Surrogate-model predictions for materials that may not exist.

- orthorhombic Be₃CoAsTe₃ (space group Pmn2₁), (110) face: ML-r2SCAN surface energy per unit area 0.4 J/m²
- crystalline MoNbC2 on amorphous ZrO2 with 2 O/nm² between them: ML-r2SCAN (remark: a learned potential made the glass) unrelaxed work of adhesion 3.2 J/m²
- amorphous SiO₂-ZrO₂-TiO₂ (23 mol% ZrO₂ and 21 mol% TiO₂, balance SiO₂): ML-r2SCAN (remark: a learned potential made the glass) static dielectric constant ε_0 9
- orthorhombic DyFe₁₆Ge₃N₂ (space group Pmmn): ML-r2SCAN elastic shear modulus 73 GPa